Surrogate-model predictions

At the surrogate HSE06 level, substitutional Be on the Al sublattice paired with Sn substituting for Al in sapphire (Al2O3) (remark: shallow levels aren't counted) shows a thermodynamic charge transition level (0/-2) from the valence band of 6.26 eV.

According to surrogate HSE06, a V_O vacancy paired with a nitrogen atom at an interstitial site in m-ZrO2 (remark: shallow levels aren't counted) has a +3/+1 level relative to the VBM of 1.78 eV.